Estimates, from a fitted model

Columns: ML-estimated energy gap [eV]; ML-estimated formation enthalpy [eV atom⁻¹]; ML-estimated zero-frequency dielectric constant; ML-estimated Debye temperature [K]
NaAsS1.2O0.8, 2.7 -1.1 9.8 240
K0.2Cs0.8MgBO3, 5.8 -2.7 7.2 350
Tm4IrSe4O4, 1.1 -2.6 17.7 250
Sr0.02Sn0.98Ge3Te4, 0.52 -0.24 82 190
P0.96Si0.04, 1.5 -0.04 10.6 340
R-3 CaMg0.94Co0.06Si2O6, 4.8 -3.3 7.5 680
RbTa3Bi4O12, 3.2 -2.2 167 300
Ba8Si4S15, 3.9 -1.9 13.6 230
Cs2FeGe3S8, 2.3 -0.8 8.3 210
P4/nmm CaCsSb, 1.7 -1.0 11.0 160
Ag2SiSe3, 1.9 -0.34 10.2 180
FeH4N2, 2.8 -0.25 6.9 410
Y0.796Sc0.199Eu0.005As0.97P0.03O4, 5.6 -2.7 10.1 500
Tl2Cr2S3O12, 2.9 -1.7 10.0 320
SnTm2Rb2Se6, 1.9 -1.5 11.2 170
Cs4F0.01Hg0.99Se4HO0.5, 1.8 -1.0 8.8 110